This document contains no calculations or measurements, only machine-learned estimates of what each named method would give. Some random noise has been added.

Q: What is the ML-predicted r2SCAN interfacial dopant segregation energy for the Mg_Si substitutional defect at the plane of contact between Ta3Au and Si(110) (remark: an idealized interface)? A: -3.4 eV.
The dopant segregation energy (positive if the dopant prefers the semiconductor interior to every interface site) obtained with ML-predicted r2SCAN for Sb on a host lattice site at the plane of contact between Mo3Ge (A15) and Si(111) (remark: an idealized interface) is -0.47 eV.
Note that the ML-predicted r2SCAN interface segregation energy for one Hf atom in an interstitial position at the interface of Nb3Pt (relaxed from COD 1538015) on Si(110) (remark: an idealized interface) is -2.6 eV.
At the ML-predicted r2SCAN level, the interfacial segregation energy (energy at the preferred interface site, taking the semiconductor interior as zero) for interstitial Au at the interface of LaGe on Si(001) (remark: an idealized interface) is -2.9 eV.
The predicted segregation energy (dopant energy at the best interface site minus that inside the semiconductor) for the Al-on-Ge substitution at the plane of contact between Ir2Si and Ge(111) (remark: an idealized interface), using ML-predicted r2SCAN, is -1.1 eV.
The ML-predicted r2SCAN prediction for the segregation energy (negative when the best interface site is more stable than a site inside the semiconductor) of a single Zn atom replacing Si at the interface of GdSi (FeB type) on Si(110) (remark: an idealized interface) is -1.97 eV.
The entry for P on a host lattice site sitting between the YIn3 film and the Si(110) surface (remark: an idealized interface) records the ML-predicted r2SCAN interfacial segregation energy (energy at the preferred interface site, taking the semiconductor interior as zero) as -1.3 eV.
Entry for the In_Si substitutional defect at the interface of SiGe(001) with an overlayer of La (remark: an idealized interface): ML-predicted r2SCAN interface segregation energy (referenced to the dopant inside the semiconductor, negative if the best interface site attracts it) = about -1.3 eV.
If you need the energy of segregation (dopant at the optimal interface site minus dopant in the semiconductor) for Ti3Rh5 on Si(110) with a single Bi atom replacing Si at the interface (remark: an idealized interface), ML-predicted r2SCAN gives -1.3 eV.
The ML-predicted r2SCAN data give the bulk-to-interface transfer energy (dopant energy at the best interface site minus that in the semiconductor) for a single Cl interstitial sitting between the amorphous Nb0.9Ti0.1O2.45 film and the SiGe(001) surface (remark: an idealized interface; a learned potential made the glass) as about -5.32 eV.
For a single As atom replacing Ge at the interface that Ge(001) forms with alpha-FeSi2 (remark: an idealized interface), the minimum segregation energy (interface minus semiconductor interior, at the most favourable site) expected from ML-predicted r2SCAN is -1.6 eV.
